Estimates from a network trained on simulations for known or invented materials (not first-principles results)

When an AlAs$_{1-x}$Sb$_{x}$ (x = 0.3125)/InP heterostructure, (001) orientation, at the in-plane lattice constant of In$_{0.625}$Al$_{0.375}$As is calculated with ML-HSE06 with spin–orbit coupling, the estimated band gap of InP is 1.30 eV.
We ran ML-HSE06 with spin–orbit coupling on AlP/Al0.4375Ga0.5625As on AlAs0.625Sb0.375(001) and found that its estimated band gap of Al$_{0.4375}$Ga$_{0.5625}$As is 1.41 eV.
We ran ML-HSE06 with spin–orbit coupling on an In$_{0.3125}$Al$_{0.6875}$As$_{0.5625}$P$_{0.4375}$/Al$_{0.8125}$Ga$_{0.1875}$As$_{0.75}$P$_{0.25}$ heterostructure, (001) orientation, at the in-plane lattice constant of AlAs$_{0.25}$P$_{0.75}$ and found that its estimated band gap of Al$_{0.8125}$Ga$_{0.1875}$As$_{0.75}$P$_{0.25}$ is 1.84 eV.
When CdO/In0.25Al0.75N on GaN(10−10) is calculated with ML-HSE06 with spin–orbit coupling, the estimated band gap of In$_{0.25}$Al$_{0.75}$N is 3.27 eV.
When Al0.875Ga0.125As0.0625Sb0.9375/InAs on InAs(001) is calculated with ML-HSE06 with spin–orbit coupling, the estimated band gap of InAs is 0.290 eV.
We ran ML-HSE06 with spin–orbit coupling on an In$_{0.3125}$Al$_{0.6875}$As$_{0.3125}$P$_{0.6875}$/GaAs$_{1-x}$P$_{x}$ (x = 0.6875) heterostructure, (001) orientation, at the in-plane lattice constant of Al$_{0.9375}$Ga$_{0.0625}$As and found that its estimated band gap of GaAs$_{0.3125}$P$_{0.6875}$ is 1.62 eV.
We ran ML-HSE06 with spin–orbit coupling on an InAs/Hg$_{0.4375}$Cd$_{0.1875}$Mg$_{0.375}$Se heterostructure, (001) orientation, at the in-plane lattice constant of In$_{0.6875}$Ga$_{0.3125}$As and found that its estimated band gap of Hg$_{0.4375}$Cd$_{0.1875}$Mg$_{0.375}$Se is 1.23 eV.
We ran ML-HSE06 with spin–orbit coupling on InP0.875Sb0.125/In0.8125Al0.1875As0.0625P0.9375 on InAs0.1875P0.8125(001) and found that its estimated band gap of In$_{0.8125}$Al$_{0.1875}$As$_{0.0625}$P$_{0.9375}$ is 1.53 eV.
When an InAs$_{1-x}$Sb$_{x}$ (x = 0.0625)/Al$_{x}$Ga$_{1-x}$Sb (x = 0.6875) heterostructure, (001) orientation, at the in-plane lattice constant of InAs is calculated with ML-HSE06 with spin–orbit coupling, the estimated band gap of Al$_{0.6875}$Ga$_{0.3125}$Sb is 1.30 eV.
When a Zn$_{x}$Cd$_{1-x}$Se (x = 0.6875)/Zn$_{0.5625}$Cd$_{0.1875}$Mg$_{0.25}$S$_{0.625}$Se$_{0.375}$ heterostructure, (001) orientation, at the in-plane lattice constant of Zn$_{0.875}$Cd$_{0.125}$Se is calculated with ML-HSE06 with spin–orbit coupling, the estimated band gap of Zn$_{0.5625}$Cd$_{0.1875}$Mg$_{0.25}$S$_{0.625}$Se$_{0.375}$ is 2.75 eV.
When an Al$_{x}$Ga$_{1-x}$As (x = 0.6875)/GaP heterostructure, (001) orientation, at the in-plane lattice constant of In$_{0.25}$Al$_{0.75}$P is calculated with ML-HSE06 with spin–orbit coupling, the estimated band gap of GaP is 1.81 eV.
When a Hg$_{x}$Mg$_{1-x}$Se (x = 0.375)/InP heterostructure, (001) orientation, at the in-plane lattice constant of InP is calculated with ML-HSE06 with spin–orbit coupling, the estimated band gap of InP is 1.40 eV.
When an In$_{x}$Ga$_{1-x}$Sb (x = 0.25)/Al$_{x}$Ga$_{1-x}$Sb (x = 0.25) heterostructure, (001) orientation, at the in-plane lattice constant of InAs is calculated with ML-HSE06 with spin–orbit coupling, the estimated band gap of Al$_{0.25}$Ga$_{0.75}$Sb is 0.90 eV.
We ran ML-HSE06 with spin–orbit coupling on an In$_{x}$Ga$_{1-x}$As (x = 0.75)/In$_{0.875}$Ga$_{0.125}$As$_{0.875}$Sb$_{0.125}$ heterostructure, (001) orientation, at the in-plane lattice constant of In$_{0.0625}$Ga$_{0.9375}$Sb and found that its estimated band gap of In$_{0.875}$Ga$_{0.125}$As$_{0.875}$Sb$_{0.125}$ is 0.128 eV.
We ran ML-HSE06 with spin–orbit coupling on GaAs0.8125P0.1875/Al0.1875Ga0.8125As0.75Sb0.25 on In0.125Ga0.875As(001) and found that its estimated band gap of Al$_{0.1875}$Ga$_{0.8125}$As$_{0.75}$Sb$_{0.25}$ is 1.17 eV.
We ran ML-HSE06 with spin–orbit coupling on In0.4375Ga0.5625As/AlAs0.6875P0.3125 on InP(001) and found that its estimated band gap of AlAs$_{0.6875}$P$_{0.3125}$ is 1.56 eV.